an ML model of a dielectric-dependent hybrid + spin-orbit coupling gives a β-AlGa0.75In0.25O3/β-Al1.25In0.5Ga0.25O3 heterostructure (substrate: β-Al0.5Ga1.5O3(010)) (remark: this method failed a lab check) a conduction band step from β-AlIn0.25Ga0.75O3 to β-Al1.25In0.5Ga0.25O3 of -0.3 eV.
ML-r²SCAN with HSE06 band edges predicts that a substitutional N impurity at the Se site in Mg5CdSe6 in P-3m1 (remark: further charges may be stable) has an acceptor ionization energy (0/-) of 0.1 eV.
ML-r2SCAN meta-GGA gives TaSn2 on GaAs(001) an areal energy density of the interface of 0.8 J m⁻².
ML-r2SCAN meta-GGA gives Tb2Rh3Ge5 in Cmc21 a formation energy of -0.8 eV atom⁻¹.